Estimated by a model fitted to DFT

Q: What does ML-predicted r2SCAN+rVV10 give for Fm-3m K2Te(110) on I-42d CuGaSe2(110)?
A: The work of separation is 0.55 J/m².

Q: What does ML-predicted r2SCAN+rVV10 give for NdPt2(100) grown on LaCd(100)?
A: The work of separation is 3.13 J/m².

Q: What does ML-predicted r2SCAN+rVV10 give for Cu(110) grown on RbLaS2(0001) (remark: this method failed a lab check: work of separation)?
A: The work of separation is 0.32 J/m².

Task: estimate the ML-predicted r2SCAN+rVV10 result for WSi2(001) grown on AgYTe2(101) (remark: this method failed a lab check: work of separation).
Answer: work of separation 1.18 J/m²

Q: What does ML-predicted r2SCAN+rVV10 give for Nb(100) grown on OsSi(100) (remark: this method failed a lab check: work of separation)?
A: The work of separation is 5.28 J/m².

Q: What does ML-predicted r2SCAN+rVV10 give for Zr5Al3C(0001) grown on Fe3Si(111)?
A: The work of separation is 3.83 J/m².

Task: estimate the ML-predicted r2SCAN+rVV10 result for ScB2(0001) grown on LaRu2(100).
Answer: work of separation 5.09 J/m²

Task: estimate the ML-predicted r2SCAN+rVV10 result for Cu2ZnGeS4(110) grown on CaCN2(01-12).
Answer: work of separation 0.63 J/m²

Task: estimate the ML-predicted r2SCAN+rVV10 result for ScPdSb(100) grown on SrTiO3(100).
Answer: work of separation 1.22 J/m²

Task: estimate the ML-predicted r2SCAN+rVV10 result for Fm-3m Cu(100) on P6/mmm YSi2(10-10).
Answer: work of separation 2.67 J/m²

Task: estimate the ML-predicted r2SCAN+rVV10 result for YIr2(100) grown on Nb3Te(100).
Answer: work of separation 5.02 J/m²

Q: What does ML-predicted r2SCAN+rVV10 give for MoN(11-20) grown on Co3O4(111) (remark: this method failed a lab check: work of separation)?
A: The work of separation is 3.5 J/m².

Task: estimate the ML-predicted r2SCAN+rVV10 result for Co2AlSi2(01-11) grown on SnO2(101) (remark: this method failed a lab check: work of separation).
Answer: work of separation 2.28 J/m²

Q: What does ML-predicted r2SCAN+rVV10 give for SrHg(111) grown on Mo2GaC(0001)?
A: The work of separation is 2.3 J/m².

Task: estimate the ML-predicted r2SCAN+rVV10 result for GeAsSe(001) grown on KBr(110).
Answer: work of separation 0.21 J/m²

Task: estimate the ML-predicted r2SCAN+rVV10 result for FeSe2(001) grown on RbAgO(110).
Answer: work of separation 0.47 J/m²

Task: estimate the ML-predicted r2SCAN+rVV10 result for V(100) grown on PdGe(011).
Answer: work of separation 3.08 J/m²

Task: estimate the ML-predicted r2SCAN+rVV10 result for CaMg2As2(10-11) grown on Rb2P3(111).
Answer: work of separation 0.49 J/m²

Task: estimate the ML-predicted r2SCAN+rVV10 result for ScPt3(111) grown on TiSe2(0001).
Answer: work of separation 1.36 J/m²

Q: What does ML-predicted r2SCAN+rVV10 give for CoSn2(110) grown on BaS(100) (remark: this method failed a lab check: work of separation)?
A: The work of separation is 0.74 J/m².

Q: What does ML-predicted r2SCAN+rVV10 give for ThNi2(0001) grown on WS2(0001) (remark: this method failed a lab check: work of separation)?
A: The work of separation is 1.41 J/m².

Q: What does ML-predicted r2SCAN+rVV10 give for MnSb(10-10) grown on Ca2Al2O5(010) (remark: this method failed a lab check: work of separation)?
A: The work of separation is 0.8 J/m².

Task: estimate the ML-predicted r2SCAN+rVV10 result for BeF2(01-11) grown on HgCdTe2(100) [zincblende (110)].
Answer: work of separation 0.57 J/m²

Task: estimate the ML-predicted r2SCAN+rVV10 result for SrNbO3(100) grown on ZnSe(110) (remark: this method failed a lab check: work of separation).
Answer: work of separation 1.03 J/m²